Estimates for ideal, clean interfaces

Calculations on the orthorhombic IrSi(011)/L10 MnPt(001) interface with estimated r2SCAN+rVV10 yield a W<sub>sep</sub> of 3.7 J/m^2.
Calculations on the cubic YIr<sub>2</sub>(110)/cubic HfB<sub>12</sub>(100) interface with estimated r2SCAN+rVV10 yield a W<sub>sep</sub> of 4.5 J/m^2.
Calculations on Pa-3 MgTe2(110) on P42/nmc HfO2(100) with estimated r2SCAN+rVV10 yield a W<sub>sep</sub> of 0.9 J/m^2.
With estimated r2SCAN+rVV10, we obtain for the cubic CoAl(110)/cubic LaZn(100) interface a W<sub>sep</sub> of 2.9 J/m^2.
Calculations on P63/mmc RhTe(10-10) on P63/mmc Pm(0001) with estimated r2SCAN+rVV10 yield a W<sub>sep</sub> of 2.5 J/m^2.
Calculations on the orthorhombic Mo<sub>2</sub>C(010)/fcc Pt(110) interface with estimated r2SCAN+rVV10 yield a W<sub>sep</sub> of 4.9 J/m^2.
Calculations on the cubic AlAs(110)/rock-salt HoN(100) interface with estimated r2SCAN+rVV10 yield a W<sub>sep</sub> of 1 J/m^2.
With estimated r2SCAN+rVV10, we obtain for the tetragonal TaP(001)/cubic Fe(100) interface a W<sub>sep</sub> of 4.6 J/m^2.
With estimated r2SCAN+rVV10, we obtain for the fcc Pd(100)/rock-salt KF(100) interface (remark: this method failed a lab check: work of separation) a W<sub>sep</sub> of 0.4 J/m^2.
With estimated r2SCAN+rVV10, we obtain for the tetragonal SrS<sub>2</sub>(112)/tetragonal SrHCl(001) interface a W<sub>sep</sub> of 0.3 J/m^2.
Calculations on Imm2 Cu2GeTe3(010) on Pnma LaLuO3(100) with estimated r2SCAN+rVV10 (remark: this method failed a lab check: work of separation) yield a W<sub>sep</sub> of 1 J/m^2.
Calculations on the cubic Ca(111)/cubic NbO(110) interface with estimated r2SCAN+rVV10 yield a W<sub>sep</sub> of 1.7 J/m^2.
With estimated r2SCAN+rVV10, we obtain for Pnma NaMgF3(101) on Fm-3m KBr(100) a W<sub>sep</sub> of 0.4 J/m^2.
Calculations on the hexagonal CuS(0001)/rhombohedral Bi<sub>2</sub>Te<sub>3</sub>(0001) interface with estimated r2SCAN+rVV10 (remark: this method failed a lab check: work of separation) yield a W<sub>sep</sub> of 0.6 J/m^2.
With estimated r2SCAN+rVV10, we obtain for the cubic Mo<sub>3</sub>Ge(100)/fcc Ni(110) interface a W<sub>sep</sub> of 4.8 J/m^2.
With estimated r2SCAN+rVV10, we obtain for the orthorhombic CaTi<sub>2</sub>O<sub>4</sub>(010)/cubic PrB<sub>6</sub>(111) interface a W<sub>sep</sub> of 1.8 J/m^2.
With estimated r2SCAN+rVV10, we obtain for Fd-3m ZrMo2(110) on Fm-3m YN(100) (remark: this method failed a lab check: work of separation) a W<sub>sep</sub> of 2.2 J/m^2.
With estimated r2SCAN+rVV10, we obtain for P4/mmm CoPt(100) on Pn-3m SiC2N4(100) (remark: this method failed a lab check: work of separation) a W<sub>sep</sub> of 0.7 J/m^2.
Calculations on the CrB-type TaB(010)/hexagonal Ti<sub>5</sub>Si<sub>3</sub>(10-11) interface with estimated r2SCAN+rVV10 yield a W<sub>sep</sub> of 5.1 J/m^2.
With estimated r2SCAN+rVV10, we obtain for Pm-3m TiIr3(100) on Fddd RuAl2(111) (remark: this method failed a lab check: work of separation) a W<sub>sep</sub> of 4.5 J/m^2.
Calculations on Fm-3m Pd(111) on Pm-3n Mo3Ga(110) with estimated r2SCAN+rVV10 yield a W<sub>sep</sub> of 4.7 J/m^2.
Calculations on the interface between TiN(001) and BaO-ended BaSnO<sub>3</sub>(001) with estimated r2SCAN+rVV10 (remark: this method failed a lab check: a work of adhesion's change between two substrates) yield a W<sub>sep</sub> of 0.9 J/m^2.
With estimated r2SCAN+rVV10, we obtain for Fm-3m TbAs(100) on Fd-3m ZnCr2O4(100) (remark: this method failed a lab check: work of separation) a W<sub>sep</sub> of 2 J/m^2.
Calculations on the Td-TaIrTe<sub>4</sub>(001)/orthorhombic ScSi(010) interface with estimated r2SCAN+rVV10 yield a W<sub>sep</sub> of 1.1 J/m^2.
Calculations on the trigonal Sc<sub>2</sub>C(01-11)/fcc Th(100) interface with estimated r2SCAN+rVV10 yield a W<sub>sep</sub> of 2 J/m^2.
With estimated r2SCAN+rVV10, we obtain for the D0a TaNi<sub>3</sub>(001)/bcc Cr(110) interface a W<sub>sep</sub> of 4.4 J/m^2.
With estimated r2SCAN+rVV10, we obtain for V(110) on LaPO4(001) (monazite structure) (remark: this method failed a lab check: a work of adhesion's change between two substrates) a W<sub>sep</sub> of 1.4 J/m^2.
Calculations on the tetragonal Ta<sub>4</sub>N<sub>5</sub>(100)/body-centered tetragonal In(110) interface with estimated r2SCAN+rVV10 yield a W<sub>sep</sub> of 1.5 J/m^2.
Calculations on RuAl(110) on Ga2O3(100) (β-gallia structure) with estimated r2SCAN+rVV10 (remark: this method failed a lab check: a work of adhesion's change between two substrates) yield a W<sub>sep</sub> of 1.1 J/m^2.
With estimated r2SCAN+rVV10, we obtain for the cubic ZnAl<sub>2</sub>O<sub>4</sub>(100)/tetragonal ZrO<sub>2</sub>(001) interface a W<sub>sep</sub> of 2.7 J/m^2.
Calculations on the β-BaCu<sub>4</sub>S<sub>3</sub>(011)/orthorhombic GeSe(100) interface with estimated r2SCAN+rVV10 yield a W<sub>sep</sub> of 0.5 J/m^2.
Calculations on the perovskite CaSnO<sub>3</sub>(010)/cubic SiGe(110) interface with estimated r2SCAN+rVV10 yield a W<sub>sep</sub> of 2.4 J/m^2.